Neural-network predictions for materials that may not exist:

Calculations on Rb3PtH5 (space group P4/mbm, no. 127) with ML-r2SCAN meta-GGA yield a refractive index (RI) of 1.73. With ML-r2SCAN and r2SCAN+rVV10, we obtain for SnPbI2Cl2 (space group Cm, no. 8) a refractive index (RI) of 2.28.